Surrogate-model predictions for possibly hypothetical materials (not first-principles results)

ML-HSE06 with spin–orbit coupling run on GaAs0.125Sb0.875/In0.3125Ga0.6875Sb on GaSb(001) (remark: this method failed a lab check) finished: electron barrier from the first layer into the second = 0.1 eV
ML-r²SCAN run on TlNdH2O2 (P4/nmm, #129) (remark: 4f levels left out) finished: estimated band gap = 1.8 eV
ML-r²SCAN run on Al7SiNi8Ge4 (Pnma, #62), neutral Ni vacancy defect, Ni-rich finished: formation energy = 1.1 eV
ML-r²SCAN run on Sr2As2O5 (P21/c) (remark: without LO-TO splitting) finished: highest zone-center phonon frequency = 771 cm-1
ML-r2SCAN+rVV10 run on Si24H30Dy2O18P6 (Pma2) finished: bulk modulus = 21 GPa
ML-r2SCAN+rVV10 run on amorphous Si47H29N24 at 1.956 g/cm³ (remark: a learned potential made the glass) finished: Young's modulus = 72 GPa
ML-r2SCAN+rVV10 run on Te2Pb3BrCl (P-42m) finished: hole mass = 0.3 m_e
ML-r²SCAN run on Nb4BrN3O (I4mm), (110) surface finished: work function = 3.9 eV
ML-HSE06+D3 run on Bi2RhS4 (P4_2/mmc, #131) finished: estimated band gap = 0.0 eV
an ML model of a learned potential run on amorphous As26Si14Ga7Te47Se6 finished: density = 4.7 g/cm³
ML-r²SCAN run on interface between CrTc and zirconia (remark: a learned potential made the glass) finished: unrelaxed work of separation = 3.0 J/m²
ML-r2SCAN with HSE06's shift run on amorphous Nb42Ni24Al20Hf14 oxide (remark: a learned potential made the glass; this method failed a lab check) finished: estimated Tauc gap = 4.2 eV